Estimates, from a fitted model

Columns: ML-estimated E_g [eV]; ML-estimated mean atomic volume [Å³]
Al0.85Ga0.15Sb0.26As0.74: 1.72 24
YBiSeSO: 0.60 22
GaAs0.81P0.19: 1.66 22
C2/m As2PtS5: 1.39 21
GaKTe3S8: 1.93 27
Zn2NaBS3Br2: 4.54 25
Cs2AgBiBr0.48I5.52: 1.90 43
TlSe0.9O0.1: 0.84 28
CeAs0.95Sb0.05O4: 3.24 13.7
Rb3CeAs2S8: 2.16 29
CsPSnS4: 2.72 29
Ir6Ga32S21: 1.92 18.7
BiCuOS0.2Se0.8: 0.83 17.2
BaCu1.6Ag0.4SnS4: 1.96 24
NaGa10B3P2: 1.21 17.2
La0.8Y0.2H3: 2.08 11.0
CdRb2Si3Se8: 2.76 29
Tl6MnTe2O10: 2.15 17.1
AgInTe1.97Sn0.03: 1.00 33
Sn0.09Pb0.91S: 0.49 26
KEuSi0.98Ge0.02S4: 1.74 25
Cd3CrTe2O10: 2.53 12.2
Ba3Sn1.9Bi1.1O8: 2.96 15.6
Zn2GaAgTe4: 1.46 29